Estimated by a model fitted to DFT

surrogate HSE06 gives a Co_i interstitial paired with a cobalt atom at an interstitial site in HfO2 in Pca21 (remark: shallow levels aren't counted) a 0/-1 ionization level above the VBM of 4.9 eV.